Surrogate-model predictions for known or invented materials (not simulated directly):

ML-DFT-r2SCAN run on InPd4Al3 in P4/mmm finished: intraband plasma frequency = 7.3 eV
ML-DFT-r2SCAN run on Lu4Pd5Zr in P-3m1 finished: intraband plasma frequency = 4.8 eV
ML-DFT-r2SCAN run on BaMg4Zn in Pmma finished: intraband plasma frequency = 3.5 eV
ML-DFT-r2SCAN run on La2NPb in Cmcm finished: intraband plasma frequency = 2.7 eV
ML-r2SCAN+rVV10 run on BaPa4Se8 in R-3m finished: intraband plasma frequency = 0.9 eV
ML-DFT-r2SCAN run on Ga2MgPd in Pmmn finished: intraband plasma frequency = 5.9 eV
ML-DFT-r2SCAN run on Fe3Ir9Ru2RhAu3 in Cmmm finished: intraband plasma frequency = 3.8 eV
ML-DFT-r2SCAN run on AlCaSi in Pnma finished: intraband plasma frequency = 3.7 eV
ML-DFT-r2SCAN run on Mn11Si5 in Pm-3m finished: intraband plasma frequency = 2.3 eV
ML-DFT-r2SCAN run on GaPtRuY in Pm finished: intraband plasma frequency = 3.3 eV
ML-DFT-r2SCAN run on Ag3TeSe in P-1 finished: intraband plasma frequency = 2.3 eV
ML-r2SCAN+rVV10 run on BaBi2Ge2Pb4Sr in R3m finished: intraband plasma frequency = 2.3 eV